Surrogate-model predictions

Diffusion of interstitial vanadium in LaAlO3 (R-3c, no. 167) (rhombohedral, +2 charge state) was studied in ML-predicted r2SCAN, where its migration barrier equals 1.96 eV. Within estimated r2SCAN, P migration by the interstitial mechanism in SiC (F-43m) (3C, charge +3) is found to have a migration barrier of 2.48 eV. Within ML-estimated r2SCAN, diffusion of interstitial selenium in HfO2 (Pca21, no. 29) (polar orthorhombic, neutral) is found to have a migration barrier of 1.12 eV. As migration by the vacancy mechanism in La2O3 (P-3m1) (hexagonal, on O's site, paired with a vacancy of O, charge +1) was studied in surrogate HSE06, where its migration barrier equals 1.95 eV. Diffusion of interstitial arsenic in GeO2 (P3121, no. 152) (α-quartz, +5 charge state) was studied in surrogate r2SCAN, where its migration barrier equals 1.38 eV. Within surrogate r2SCAN, diffusion of interstitial germanium in BN (F-43m, no. 216) (zinc-blende, +2 charge state) is found to have a migration barrier of 2.73 eV. B migration by the vacancy mechanism in YOF (R-3m) (rhombohedral, on Y's site, paired with a vacancy of Y, charge -3) was studied in ML-predicted r2SCAN, where its migration barrier equals 2.35 eV. Diffusion of interstitial aluminum in ZrO2 (P42/nmc, no. 137) (tetragonal, +3 charge state) was studied in ML-r2SCAN, where its migration barrier equals 2.14 eV. Li migration by the vacancy mechanism in Al2O3 (C2/m) (θ-phase, on Al's site, paired with a vacancy of Al, charge -5) was studied in ML-estimated r2SCAN, where its migration barrier equals 2.26 eV. Vacancy-assisted diffusion of substitutional manganese on gallium sites in Ga2O3 (C2/m, no. 12) (β-phase, +1 charge state) was studied in ML-predicted r2SCAN, where its migration barrier equals 2.85 eV. Within ML-HSE06, diffusion of interstitial copper in Ge (Fd-3m, no. 227) (diamond-cubic, neutral) is found to have a migration barrier of 0.16 eV. Diffusion of interstitial indium in BeO (P63mc, no. 186) (wurtzite, +1 charge state) was studied in estimated HSE06, where its migration barrier equals 0.94 eV. Within surrogate HSE06, vacancy-assisted diffusion of substitutional cobalt on carbon sites in C (Fd-3m, no. 227) (diamond-cubic, neutral) is found to have a migration barrier of 7.16 eV. Within ML-r2SCAN, vacancy-assisted diffusion of substitutional tellurium on phosphorus sites in GaP (F-43m, no. 216) (zinc-blende, +2 charge state) is found to have a migration barrier of 2.96 eV. Within ML-estimated r2SCAN, diffusion of interstitial platinum in ZnTe (F-43m, no. 216) (zinc-blende, +2 charge state) is found to have a migration barrier of 0.84 eV. Within ML-estimated r2SCAN, diffusion of interstitial sulfur in LiTaO3 (R3c, no. 161) (rhombohedral, neutral) is found to have a migration barrier of 0.77 eV. Diffusion of interstitial tantalum in TiO2 (I41/amd, no. 141) (anatase, +2 charge state) was studied in ML-predicted r2SCAN, where its migration barrier equals 1.74 eV. Diffusion of interstitial phosphorus in In2O3 (Ia-3, no. 206) (bixbyite, +3 charge state) was studied in estimated HSE06, where its migration barrier equals 1.67 eV. Diffusion of interstitial hafnium in BAs (F-43m, no. 216) (zinc-blende, neutral) was studied in ML-estimated HSE06, where its migration barrier equals 2.66 eV. Within ML-r2SCAN, Ni migration by the vacancy mechanism in AlN (P63mc) (wurtzite, on Al's site, paired with a vacancy of Al, charge -2) is found to have a migration barrier of 2.48 eV. Within estimated r2SCAN, Cu migration by the vacancy mechanism in CdTe (F-43m) (zinc-blende, on Cd's site, paired with a vacancy of Cd, charge -3) is found to have a migration barrier of 1.27 eV. Vacancy-assisted diffusion of substitutional ruthenium on nickel sites in Ni (Fm-3m, no. 225) (fcc) was studied in ML-estimated r2SCAN, where its migration barrier equals 1.44 eV. Be migration by the interstitial mechanism in AlAs (F-43m) (zinc-blende, charge 0) was studied in ML-estimated r2SCAN, where its migration barrier equals 0.65 eV. Within estimated r2SCAN, diffusion of interstitial iodine in Sc2O3 (Ia-3, no. 206) (bixbyite, +1 charge state) is found to have a migration barrier of 1.54 eV. Within ML-r2SCAN, vacancy-assisted diffusion of substitutional germanium on calcium sites in CaF2 (Fm-3m, no. 225) (fluorite-type, neutral) is found to have a migration barrier of 2.03 eV. Vacancy-assisted diffusion of substitutional lithium on copper sites in Cu (Fm-3m, no. 225) (fcc) was studied in ML-r2SCAN, where its migration barrier equals 0.69 eV. Within estimated HSE06, diffusion of interstitial tungsten in InP (F-43m, no. 216) (zinc-blende, +4 charge state) is found to have a migration barrier of 2.05 eV. Within ML-r2SCAN, vacancy-assisted diffusion of substitutional strontium on nitrogen sites in TaN (P-6m2, no. 187) (WC-type) is found to have a migration barrier of 4.83 eV. Within ML-r2SCAN, As migration by the interstitial mechanism in HfSiO4 (I41/amd) (zircon-type, charge 0) is found to have a migration barrier of 0.51 eV. Vacancy-assisted diffusion of substitutional niobium on zinc sites in ZnSe (F-43m, no. 216) (zinc-blende, neutral) was studied in ML-predicted r2SCAN, where its migration barrier equals 1.67 eV. Zn migration by the interstitial mechanism in GaN (P63mc) (wurtzite, charge 0) was studied in ML-estimated r2SCAN, where its migration barrier equals 0.71 eV. Vacancy-assisted diffusion of substitutional niobium on gallium sites in GaSb (F-43m, no. 216) (zinc-blende, neutral) was studied in ML-r2SCAN, where its migration barrier equals 1.83 eV.